Properties predicted by machine learning for real and hypothetical materials (not first-principles results):

SrZrSi3O9 in P-6c2 was studied in ML-DFT (r2SCAN) (remark: without LO-TO splitting), where its highest Γ-point phonon frequency equals 1128 cm⁻¹.
monoclinic CsRbTl2H4Se2S2 in P2/c was studied in ML-r2SCAN+rVV10, where its conduction-band effective mass equals 0.42 m0.
Within ML-hybrid DFT (HSE06), a (102)-oriented tetragonal AgInSe2 surface in I-42d (from the bulk band edges) is found to have an IP of 5.98 eV.
Within ML-r2SCAN+rVV10, trigonal KAlSe2 in P3m1 is found to have a predicted E_gap of 1.80 eV.